Formula, Symmetry, Functional, Total infrared intensity [km/mol]
monoclinic La₃PO₃, No. 12, ML-r2SCAN, 7765
tetragonal Cu₂InSiS₄, No. 121, ML-r2SCAN, 2464
cubic LaAu₃Sc₄O₁₂, No. 204, ML-r2SCAN, 18755
monoclinic Mg₃NiP₈, No. 9, ML-r2SCAN, 2616